Estimates from a network trained on simulations for real and hypothetical materials

Within ML-r2SCAN+rVV10 with HSE06 band edges, Bi(0001) on ZrO2(210) (polar orthorhombic hafnia structure) is found to have an n-type Schottky barrier height of 2.22 eV.

Within ML-r2SCAN+rVV10 with HSE06 band edges, the interface between Ga(010) and SrF2(111) is found to have an n-type Schottky barrier height of 3.47 eV.

Within ML-r2SCAN+rVV10 with HSE06 band edges, Re(0001) on PbWO4(101) (scheelite structure) is found to have an n-type Schottky barrier height of 1.70 eV.

the interface between Ir(001) and ZnTiO3(10−14) was studied in ML-r2SCAN+rVV10 with HSE06 band edges, where its n-type Schottky barrier height equals 1.84 eV.

the interface between CuPd(110) and LaAlO3(10−14) was studied in ML-r2SCAN+rVV10 with HSE06 band edges, where its n-type Schottky barrier height equals 1.97 eV.

Within ML-r2SCAN+rVV10 with HSE06 band edges, the interface between Fe(110) and Sc2Si2O7(110) is found to have an n-type Schottky barrier height of 1.82 eV.

Ta(110) on CaZrO3(001) (orthorhombic perovskite structure) was studied in ML-r2SCAN+rVV10 with HSE06 band edges, where its n-type Schottky barrier height equals 1.15 eV.

the interface between Cu(001) and Li3PO4(010) was studied in ML-r2SCAN+rVV10 with HSE06 band edges, where its n-type Schottky barrier height equals 4.13 eV.

CuZn(110) on BaF2(110) (fluorite structure) was studied in ML-r2SCAN+rVV10 with HSE06 band edges, where its n-type Schottky barrier height equals 3.69 eV.

the interface between Pt3Sn(111) and TeO2(101) was studied in ML-r2SCAN+rVV10 with HSE06 band edges, where its n-type Schottky barrier height equals 1.89 eV.

Within ML-r2SCAN+rVV10 with HSE06 band edges, the interface between Co(0001) and LiYF4(112) is found to have an n-type Schottky barrier height of 4.19 eV.

Zn(0001) on WO3(001) (monoclinic tungsten trioxide structure) was studied in ML-r2SCAN+rVV10 with HSE06 band edges, where its n-type Schottky barrier height equals 0.33 eV.

the interface between Sn(100) and ThO2(111) was studied in ML-r2SCAN+rVV10 with HSE06 band edges, where its n-type Schottky barrier height equals 2.48 eV.

the interface between V(110) and MgAl2O4(001) was studied in ML-r2SCAN+rVV10 with HSE06 band edges, where its n-type Schottky barrier height equals 2.41 eV.

the interface between Ir(111) and KTaO3(110) was studied in ML-r2SCAN+rVV10 with HSE06 band edges, where its n-type Schottky barrier height equals 0.14 eV.

the interface between Ba(110) and Sr-ended SrHfO3(101) was studied in ML-r2SCAN+rVV10 with HSE06 band edges, where its n-type Schottky barrier height equals 1.21 eV.

the interface between Zn(0001) and polar orthorhombic hafnia-type HfO2(210) was studied in ML-r2SCAN+rVV10 with HSE06 band edges, where its n-type Schottky barrier height equals 2.35 eV.

Co(0001) on Hf-ended SrHfO3(101) (orthorhombic perovskite structure) was studied in ML-r2SCAN+rVV10 with HSE06 band edges, where its n-type Schottky barrier height equals 2.73 eV.

Within ML-r2SCAN+rVV10 with HSE06 band edges, the interface between Rh(111) and corundum-type In2O3(11−20) is found to have an n-type Schottky barrier height of -0.15 eV.

the interface between Ir(111) and AlF3(01−12) was studied in ML-r2SCAN+rVV10 with HSE06 band edges, where its n-type Schottky barrier height equals 2.41 eV.

Within ML-r2SCAN+rVV10 with HSE06 band edges, the interface between Ta(110) and BaO-ended BaSnO3(001) is found to have an n-type Schottky barrier height of -0.74 eV.

Within ML-r2SCAN+rVV10 with HSE06 band edges, Rh(001) on LiYF4(112) (scheelite structure) is found to have an n-type Schottky barrier height of 4.52 eV.

the interface between Fe(110) and SrSnO3(001) was studied in ML-r2SCAN+rVV10 with HSE06 band edges, where its n-type Schottky barrier height equals -0.03 eV.

Within ML-r2SCAN+rVV10 with HSE06 band edges, the interface between Ag(111) and LiF(001) is found to have an n-type Schottky barrier height of 6.25 eV.

the interface between V(110) and ZnWO4(010) was studied in ML-r2SCAN+rVV10 with HSE06 band edges, where its n-type Schottky barrier height equals 0.43 eV.

the interface between K(110) and brookite-type TiO2(001) was studied in ML-r2SCAN+rVV10 with HSE06 band edges, where its n-type Schottky barrier height equals 0.20 eV.

the interface between Au(001) and La2O3(0001) was studied in ML-r2SCAN+rVV10 with HSE06 band edges, where its n-type Schottky barrier height equals 3.03 eV.

the interface between Cu(001) and KBr(001) was studied in ML-r2SCAN+rVV10 with HSE06 band edges, where its n-type Schottky barrier height equals 2.13 eV.

Within ML-r2SCAN+rVV10 with HSE06 band edges, the interface between Sb(0001) and Zr-ended CaZrO3(010) is found to have an n-type Schottky barrier height of 3.02 eV.

Within ML-r2SCAN+rVV10 with HSE06 band edges, the interface between Pd(111) and α-silicon nitride-type Si3N4(0001) is found to have an n-type Schottky barrier height of 4.38 eV.

the interface between Sr(111) and SnO2-ended BaSnO3(001) was studied in ML-r2SCAN+rVV10 with HSE06 band edges, where its n-type Schottky barrier height equals -0.74 eV.

Within ML-r2SCAN+rVV10 with HSE06 band edges, W(110) on ZrO2(110) (polar orthorhombic hafnia structure) is found to have an n-type Schottky barrier height of 1.67 eV.